# Predictions of a model fitted to DFT (not simulated directly)

At the ML-r2SCAN with HSE06 band edges level, an oxygen interstitial (O$_\text{i}$) in LiSc$_2$Mn$_4$Cu$_2$O$_{12}$ in Ama2 (remark: further charges may be stable) shows a transition level above valence band (+1/0) of 0.7 eV.